# Output of a DFT surrogate (not simulated directly)

## thallium tin antimonide TlSn₂Sb (space group Pmmn)
ML-r2SCAN+rVV10 results
G: 19.7 GPa